Machine-learning estimates, not calculations

{"compound": "3C-SiC", "system": "nearest-neighbor pair of O replacing a C atom and Hf at a Si site", "method": "surrogate HSE06", "binding energy of the pair in charge state +1 [eV]": 1.13}
{"compound": "wurtzite AlN", "space_group": "P63mc", "system": "Mn-on-Al substitution next to one Ga atom in place of a host Al atom", "method": "ML-predicted HSE06", "energy lowering upon pairing, Ga_Al(0) + Mn_Al(+2) → Ga_Al–Mn_Al(+2) [eV]": -0.01}